a-Al2O3 with an AuCr overlayer, with 2 interfacial O atoms per nm² by ML-r²SCAN (remark: a learned potential made the glass; this method failed a lab check) -> effective work function 4.86 eV
SnPdIrSc (F-43m, No. 216) by ML-r²SCAN -> bulk modulus 166 GPa
cubic zirconia(110)/rhombohedral boron subphosphide (10-11) junction by ML-r²SCAN+rVV10 (remark: this method failed a lab check) -> work of separation 1.88 J/m²
Sr2LaRuO6 (P21/c) by ML-r²SCAN -> static dielectric constant 25.1
RhPdPt2 (R-3m) by ML-r²SCAN -> resistivity at 300 K 9.9 μΩ cm
monolayer ZrSe2 on Ag(100) by ML-r²SCAN+rVV10 with HSE06 band edges (remark: this method failed a lab check) -> electron barrier 0.23 eV
InSb2S4Cl (C2/m, No. 12), Se on the Cl site by ML-r²SCAN+rVV10 with HSE06 band edges (remark: further charges may be stable) -> transition level above valence band (0/-1) 0.28 eV
Al2Si2O7 (C2/c, No. 15) by ML-r²SCANh -> electronic permittivity 2.68
amorphous Zn47Sn46In7 oxide by ML-r²SCAN+rVV10 (remark: a learned potential made the glass) -> formation energy -1.69 eV/atom
SiGe with an a-Sm2O3 overlayer by ML-r²SCAN with hybrid band edges (remark: a learned potential made the glass; this method failed a lab check; 4f levels left out) -> electron barrier 1.77 eV
ZrLaAcBaO6 (P-1, No. 2) by ML-LDA (remark: without LO-TO splitting) -> highest zone-center phonon frequency 686 cm⁻¹
Ni6Pt5 (P1), neutral Ni vacancy, Ni-rich by ML-r²SCAN -> formation energy 1.00 eV
Cr (Im-3m, No. 229), dilute-limit Se incorporation by ML-r²SCAN -> heat of solution from its element 1.61 eV
cadmium telluride/HgxCd1−xSe (x = 0.1875) heterostructure, coherently strained to (001)-oriented Zn0.125Cd0.875Se by ML-HSE06 + SOC (remark: this method failed a lab check) -> hole barrier from the first layer into the second 0.85 eV
Ca2NaNd3F9 (P-3m1, No. 164) by ML-r²SCAN -> formation energy -3.58 eV per atom
Pt5Nd2Nb4(101) surface (Ibam, No. 72) by ML-r²SCAN -> surface energy 1.74 J/m²